Calculated results with some random noise added

We ran approximate HSE06 on P on Si's site next to interstitial H in β-Si3N4 (P63/m) and found that its complex binding energy, P_Si(+1) + H_i(+1) → P_Si–H_i(+2) is -0.82 eV.
When silicon substituting for yttrium paired with a V_Y vacancy in cubic Y2O3 (Ia-3) is calculated with approximate HSE06 (remark: the host may rearrange around Si_Y–v_Y(0)), the neutral complex dissociation energy is 4.18 eV.